Predictions of a model fitted to DFT for known or invented materials (not calculations).

Formula  Symmetry  Case  Theory  Result
tetragonal GeHfMo2  P4_2/n  (100) surface plane  an ML model of the study of adsorption in HSE06+D4 (starting from r2SCAN's structures)  adsorption energy of S by HSE06+D4 -3.30 eV
orthorhombic SbTe3W2  Pmn2_1  (120) surface plane  ML-RPBE  adsorption energy of N by RPBE 0.08 eV
tetragonal Mo2Ta3Ti  P4/mmm  (104) surface plane  ML-RPBE  adsorption energy of H by RPBE -0.90 eV
orthorhombic Na5Ni9P7  Cmmm  (010) surface plane  ML-r2SCAN  adsorption energy of F by r2SCAN -1.75 eV
tetragonal BeCo3Fe3Te8Zn  I-42d  (102) surface plane  ML-RPBE  adsorption energy of CO by RPBE -1.00 eV
tetragonal Cu5Pd3  P-4m2  (112) surface plane  ML-r2SCAN  adsorption energy of H by r2SCAN -0.49 eV
hexagonal HfReSi  P-62m  (10-10) surface plane  ML-RPBE  adsorption energy of OH by RPBE -1.78 eV
orthorhombic NiSrZn2  Cmcm  (001) surface plane  ML-RPBE  adsorption energy of O by RPBE -1.10 eV